Formula, Symmetry, Case, Theory, Remark, Result
amorphous Si-Al-Y-O (cation ratio Si:Al:Y = 66:32:2), -, -, ML-r²SCAN, a learned potential made the glass, estimated band gap including tail states 4.75 eV
CuIn2Se4, No. 166, -, ML-HSE06+D3, -, estimated VBM–CBM gap 0.00 eV
Yb15Co4Ag6Sn15, No. 38, "neutral tin vacancy (V_Sn), tin-rich environment", ML-r²SCAN+rVV10, -, defect formation enthalpy ΔH_f 1.71 eV
largely disordered LaRe on HfO2, -, -, ML-r²SCAN, a learned potential made the glass; this method failed a lab check, effective work function 3.34 eV
Cu2CrSiS4, I-42m, "interstitial Cr, in the growth that favours it most", ML-r²SCAN+rVV10 with HSE06 band edges, further charges may be stable, defect formation enthalpy with the Fermi energy at midgap 2.31 eV
"amorphous silicon-antimony-selenium (13 at.% Si, 44 at.% Sb and 43 at.% Se)", -, -, ML-r²SCAN+rVV10, a learned potential made the glass, formation energy per atom -0.15 eV/atom
"film of ZrSe3 (001) on TiC (100), fit 2", -, -, ML-r²SCAN+rVV10, this method failed a lab check, ideal work of separation (W_sep) 0.49 J/m²
amorphous Sc72Si25Hf3 oxynitride with 19% N, -, -, ML-r²SCAN+rVV10, a learned potential made the glass, ρ 3.75 g/cc